A fitted model's guesses for known or invented materials (not simulated directly):

We ran ML-DFT-r2SCAN on Ga3 Pd5 V3 Zn1 in Pnma, no. 62 and found that its B0 is 147 GPa.
When Cu2Bi3RuI8F6 in R3c is calculated with ML-r2SCAN+rVV10, the B0 is 23.7 GPa.
When Hf1 In2 Ir2 Ru1 in P4mm, no. 99 is calculated with ML-DFT-r2SCAN, the B0 is 193 GPa.
When Au1 Sb3 Se2 in I4/mmm, no. 139 is calculated with ML-DFT-r2SCAN, the B0 is 67 GPa.